Estimated by a model fitted to DFT

ML-predicted r²SCAN+rVV10 gives a Tm(0001) (P6$_{3}$/mmc)/ScCl$_{3}$(0001) (R$\bar{3}$) stack (remark: this method failed a lab check: work of separation) a work of separation (WoS) of 0.88 J m-2.

ML-predicted r²SCAN+rVV10 predicts that a Pr(0001) (P6$_{3}$/mmc)/Mn$_{2}$Au(103) (I4/mmm) stack has a work of separation (WoS) of 2.3 J m-2.

ML-predicted r²SCAN+rVV10 gives a W(111) (Im$\bar{3}$m)/K$_{3}$P(10$\bar{1}$0) (P6$_{3}$/mmc) stack (remark: this method failed a lab check: work of separation) a work of separation (WoS) of 1.11 J m-2.

ML-predicted r²SCAN+rVV10 predicts that a film of Ti(0001) on TaN-terminated TaN(10$\bar{1}$1) (tungsten carbide type) (remark: this method has passed no lab check, and failed one on pairs that react) has an interfacial cleavage energy of 4.89 J m-2.

ML-predicted r²SCAN+rVV10 gives a CuGaSe$_{2}$(110) (I$\bar{4}$2d)/K$_{2}$Se(110) (Fm$\bar{3}$m) stack a work of separation (WoS) of 0.65 J m-2.

ML-predicted r²SCAN+rVV10 gives NiAl(110) on VN(110) (rock salt structure) (remark: this method has passed no lab check, and failed one on pairs that react) an interfacial cleavage energy of 3.13 J m-2.

ML-predicted r²SCAN+rVV10 gives a V$_{5}$Si$_{3}$(100) (I4/mcm)/In(110) (I4/mmm) stack a work of separation (WoS) of 2.91 J m-2.

ML-predicted r²SCAN+rVV10 gives a FeNi(100) (P4/mmm)/AgInSe$_{2}$(110) (I$\bar{4}$2d) stack (remark: this method failed a lab check: work of separation) a work of separation (WoS) of 1.84 J m-2.

ML-predicted r²SCAN+rVV10 gives Pm-3m Ti3AlC(100) on Fm-3m LiF(100) (remark: this method failed a lab check: work of separation) a work of separation (WoS) of 1.11 J m-2.

ML-predicted r²SCAN+rVV10 predicts that a Sn(100) (I4$_{1}$/amd)/CaO$_{2}$(001) (I4/mmm) stack (remark: this method failed a lab check: work of separation) has a work of separation (WoS) of 0.52 J m-2.

ML-predicted r²SCAN+rVV10 gives R-3m TlBiS2(01-12) on F-43m AlAs(100) a work of separation (WoS) of 1.2 J m-2.

ML-predicted r²SCAN+rVV10 predicts that a Pd$_{3}$Te$_{2}$(010) (Cmcm)/BaSrTi$_{2}$O$_{6}$(110) (I4mm) [perovskite (100)] stack (remark: this method failed a lab check: work of separation) has a work of separation (WoS) of 1.03 J m-2.

ML-predicted r²SCAN+rVV10 gives a ZrSe$_{2}$(0001) (P$\bar{3}$m1)/Sc$_{2}$Si$_{2}$O$_{7}$(110) (C2/m) stack a work of separation (WoS) of 0.32 J m-2.

ML-predicted r²SCAN+rVV10 gives a ThRh$_{3}$(111) (Pm$\bar{3}$m)/LaPd$_{3}$(100) (Pm$\bar{3}$m) stack a work of separation (WoS) of 3.27 J m-2.

ML-predicted r²SCAN+rVV10 gives a TiRu(100) (Pm$\bar{3}$m)/LaN(100) (Fm$\bar{3}$m) stack (remark: this method failed a lab check: work of separation) a work of separation (WoS) of 2.31 J m-2.

ML-predicted r²SCAN+rVV10 predicts that a film of Nb(110) on δ-MoN-structured MoN(0001) (remark: this method has passed no lab check, and failed one on pairs that react) has an interfacial cleavage energy of 4.98 J m-2.

ML-predicted r²SCAN+rVV10 predicts that P213 CoSi(110) on I41/amd ZrSiO4(100) (remark: this method failed a lab check: work of separation) has a work of separation (WoS) of 0.97 J m-2.

ML-predicted r²SCAN+rVV10 gives Pmmn TaNi3(100) on I41/amd YVO4(110) (remark: this method failed a lab check: work of separation) a work of separation (WoS) of 1.55 J m-2.

ML-predicted r²SCAN+rVV10 predicts that a V$_{3}$Sn(111) (Pm$\bar{3}$n)/CaIn$_{2}$P$_{2}$(0001) (P6$_{3}$/mmc) stack (remark: this method failed a lab check: work of separation) has a work of separation (WoS) of 3.01 J m-2.

ML-predicted r²SCAN+rVV10 gives Fm-3m HoAs(100) on Fd-3m Pd13Te3(100) a work of separation (WoS) of 2.14 J m-2.

ML-predicted r²SCAN+rVV10 predicts that Fm-3m NiSi2(110) on R-3m CdCl2(0001) (remark: this method failed a lab check: work of separation) has a work of separation (WoS) of 0.24 J m-2.

ML-predicted r²SCAN+rVV10 gives a Li(110) (Im$\bar{3}$m)/HfB$_{12}$(111) (Fm$\bar{3}$m) stack a work of separation (WoS) of 3.57 J m-2.

ML-predicted r²SCAN+rVV10 predicts that a Pt$_{2}$B(10$\bar{1}$0) (P6$_{3}$/mmc)/BaZnO$_{2}$(0001) (P3$_{1}$21) stack (remark: this method failed a lab check: work of separation) has a work of separation (WoS) of 1.85 J m-2.

ML-predicted r²SCAN+rVV10 gives a film of Sn(100) on FeB-structured TiB(210) (remark: this method has passed no lab check, and failed one on pairs that react) an interfacial cleavage energy of 2.4 J m-2.